Estimates from a network trained on simulations for known or invented materials.

Compound  Symmetry  System  Functional  Remark  Result
Mg4Pd2AgAu  R-3m  -  ML-DFT-r2SCAN  -  B_0 93 GPa
Zn(0001) on BaF2(111) (fluorite structure)  -  -  ML-r2SCAN+rVV10 with HSE06 band edges  -  n-type Schottky barrier 3.3 eV
triclinic C2H4N8O6  P-1, no. 2  -  ML-r2SCAN+rVV10  -  hole effective mass m_p* 10 m_e
tetragonal La5TlSe8  I-4, no. 82  -  ML-r2SCAN+rVV10  -  B_0 62 GPa
trigonal Mn4TaHf3Ge4  P-3m1, no. 164  (01-14)-oriented surface  ML-DFT-r2SCAN  -  WF 4.2 eV
hexagonal ZnVMgF6  P-62m, no. 189  -  ML-r2SCAN+U  -  predicted energy gap 2.0 eV
amorphous In47Ga32As14Ti7 oxide  -  -  ML-r2SCAN+rVV10  a learned potential made the glass  formation energy -2.0 eV/atom
La2CuSbS5  Ima2  (011) surface, from the bulk band edges  ML-DFT-HSE06  -  E_vac − E_VBM 5.8 eV
monoclinic MgSiO3  C2/c, no. 15  C atom occupying an O lattice site, at the allowed chemical potentials that minimize its formation energy  ML-r2SCAN with HSE06 band edges  further charges may be stable  defect formation energy at mid-gap 4.4 eV
Sr3Al2As4  C2/c  -  ML-DFT-r2SCAN  -  predicted energy gap 1.5 eV
single-layer h-BN in contact with Sn(100)  -  -  ML-r2SCAN+rVV10 with HSE06 band edges  this method failed a lab check  n-type Schottky barrier 2.8 eV
TbPtGa  Pnma  (101) surface  ML-DFT-r2SCAN  -  surface energy σ 1.2 J m⁻²